Estimates, from a fitted model

Columns: ML-estimated forbidden gap [eV]; ML-estimated thermal conductivity κ [W m⁻¹ K⁻¹]; ML-estimated bulk modulus K [GPa]; ML-estimated Debye temperature [K]; ML-estimated shear modulus μ [GPa]
CeScO2.1S0.9 is 2.55, 3.98, 127, 411, 59
K2HgS2 is 2.85, 1.18, 20.9, 172, 10.2
In0.2Al0.8Sb is 1.53, 10.0, 54, 269, 28.2
Al2Fe0.8Cu0.2O4 is 2.96, 7.3, 205, 715, 88
Sb0.5Bi0.5Br3 is 2.57, 0.389, 12.0, 118, 6.7
CaAlSnH is 0.55, 4.03, 42.5, 334, 30.7
Bi0.14P0.86 is 0.32, 4.19, 39.5, 270, 26.3
PbSe0.2S0.8 is 0.36, 1.41, 53, 181, 28.9